# Values estimated by a neural network for materials that may not exist (not simulated directly)

We ran ML-r2SCAN+rVV10 on ordered Cs$_{1.5}$Rb$_{1.5}$As$_{9}$N$_{2}$ [Pbcn] (remark: without LO-TO splitting) and found that its maximum zone-center phonon frequency (no LO-TO splitting) is 753 cm⁻¹.
When CeSeF [P4/nmm] is calculated with ML-r2SCAN+U (remark: without LO-TO splitting), the maximum zone-center phonon frequency (no LO-TO splitting) is 299 cm⁻¹.
We ran ML-r²SCAN on MgNi$_{2}$ intermetallic [Fd$\bar{3}$m] (remark: without LO-TO splitting) and found that its maximum zone-center phonon frequency (no LO-TO splitting) is 340 cm⁻¹.
We ran ML-r2SCAN+D4 on gallium germanium telluride (GaGeTe) [R$\bar{3}$m] (remark: without LO-TO splitting) and found that its maximum zone-center phonon frequency (no LO-TO splitting) is 293 cm⁻¹.
We ran ML-PBEsol+U on Zn2Ni3O8 [C2/m] (remark: without LO-TO splitting) and found that its maximum zone-center phonon frequency (no LO-TO splitting) is 708 cm⁻¹.
When P5H11C5O15 [R-3] is calculated with ML-HSE06 (remark: without LO-TO splitting), the maximum zone-center phonon frequency (no LO-TO splitting) is 3275 cm⁻¹.
When La$_{3}$AsTe$_{3}$ [P2$_{1}$/m] is calculated with ML-r2SCAN+rVV10 (remark: without LO-TO splitting), the maximum zone-center phonon frequency (no LO-TO splitting) is 176 cm⁻¹.
When CoC$_{2}$O$_{4}$H$_{2}$ [Pnnm] is calculated with ML-r²SCAN (remark: without LO-TO splitting), the maximum zone-center phonon frequency (no LO-TO splitting) is 3461 cm⁻¹.
When the manganese cobalt selenide Mn$_{3}$CoSe$_{6}$ [R$\bar{3}$] is calculated with ML-r²SCAN (remark: without LO-TO splitting), the maximum zone-center phonon frequency (no LO-TO splitting) is 245 cm⁻¹.
When ScTi6N9 [R-3] is calculated with ML-r²SCAN (remark: without LO-TO splitting), the maximum zone-center phonon frequency (no LO-TO splitting) is 740 cm⁻¹.
When ZnSr$_{2}$BSb$_{2}$N$_{5}$ [P1] is calculated with ML-r²SCAN (remark: without LO-TO splitting), the maximum zone-center phonon frequency (no LO-TO splitting) is 1735 cm⁻¹.
When ordered Ba$_{0.25}$Sr$_{0.75}$Sc$_{2}$SeS$_{3}$ [Cmcm] is calculated with ML-r²SCAN (remark: without LO-TO splitting), the maximum zone-center phonon frequency (no LO-TO splitting) is 384 cm⁻¹.
When AgBe2GaSe4 [I-42m, No. 121] is calculated with ML-r2SCAN+rVV10 (remark: without LO-TO splitting), the maximum zone-center phonon frequency (no LO-TO splitting) is 491 cm⁻¹.
When the radium calcium titanium oxide RaCa$_{3}$Ti$_{4}$O$_{12}$ [C2/c] is calculated with ML-r2SCANh (remark: without LO-TO splitting), the maximum zone-center phonon frequency (no LO-TO splitting) is 841 cm⁻¹.
We ran ML-r2SCANh on the gallium aluminum phosphide Ga$_{2}$AlP$_{3}$ [I$\bar{4}$m2] (remark: without LO-TO splitting) and found that its maximum zone-center phonon frequency (no LO-TO splitting) is 451 cm⁻¹.
We ran ML-r2SCAN+U on CoK$_{2}$Si$_{3}$O$_{8}$ [P1] (remark: without LO-TO splitting) and found that its maximum zone-center phonon frequency (no LO-TO splitting) is 1111 cm⁻¹.